Estimates for ideal, clean interfaces

[estimated r2SCAN+rVV10] orthorhombic Cu3Ge(001) with a hexagonal TaB2(0001) overlayer: work of interfacial separation = 3.98 J/m^2
[estimated r2SCAN+rVV10] ZrC(110) (rock salt structure)–V(110) interface (remark: this method has passed no lab check, and failed one on pairs that react): work of separation (WoS) = 4.99 J/m^2
[estimated r2SCAN+rVV10] hexagonal Ti(0001) with a rhombohedral MoB2(10-14) overlayer: work of interfacial separation = 5.69 J/m^2
[estimated r2SCAN+rVV10] Ti2N(111) (anti-rutile structure)–Sr(001) interface (remark: this method has passed no lab check, and failed one on pairs that react): work of separation (WoS) = 1.29 J/m^2
[estimated r2SCAN+rVV10] monoclinic HfS3(001) with a hexagonal Tm(0001) overlayer (remark: this method failed a lab check: work of separation): work of interfacial separation = 2.84 J/m^2
[estimated r2SCAN+rVV10] α-SeO2(100) with a face-centered cubic Pt(111) overlayer (remark: this method failed a lab check: work of separation): work of interfacial separation = 0.6 J/m^2
[estimated r2SCAN+rVV10] cubic Cu3TaSe4(110) with a cubic TaC(100) overlayer (remark: this method failed a lab check: work of separation): work of interfacial separation = 0.98 J/m^2
[estimated r2SCAN+rVV10] Pm-3m TiRe(100) on P-3m1 CaMg2As2(0001) (remark: this method failed a lab check: work of separation): work of interfacial separation = 1.98 J/m^2
[estimated r2SCAN+rVV10] PbFCl-type NdSF(001) with an α-CaF2(110) overlayer: work of interfacial separation = 0.57 J/m^2
[estimated r2SCAN+rVV10] half-Heusler DyNiSb(100) with a cubic CoSi2(110) overlayer (remark: this method failed a lab check: work of separation): work of interfacial separation = 2.53 J/m^2
[estimated r2SCAN+rVV10] RhSi(110) (FeSi structure)–Li(110) interface (remark: this method has passed no lab check, and failed one on pairs that react): work of separation (WoS) = 2.43 J/m^2
[estimated r2SCAN+rVV10] triclinic Fe3Al2Si3(001) with a body-centered cubic Ta(110) overlayer (remark: this method failed a lab check: work of separation): work of interfacial separation = 4.12 J/m^2
[estimated r2SCAN+rVV10] Cmcm ZrSi(001) on P6/mmm SrAg5(11-21): work of interfacial separation = 2.03 J/m^2
[estimated r2SCAN+rVV10] Immm Ti3B4(001) on Cmcm CsCuO(110) (remark: this method failed a lab check: work of separation): work of interfacial separation = 0.3 J/m^2
[estimated r2SCAN+rVV10] TiSi2(010) [Cmcm] with a cubic LaNi2(110) overlayer: work of interfacial separation = 3.58 J/m^2
[estimated r2SCAN+rVV10] MgTiO3(0001) (ilmenite structure)–Ti(0001) interface (remark: this method failed a lab check: a work of adhesion's change between two substrates): work of separation (WoS) = 2.53 J/m^2